Learned estimates of DFT results for known or invented materials:

V3Zn5Ni10 (#65) was studied in ML-r2SCAN meta-GGA, where its estimated band gap equals 0.0 eV.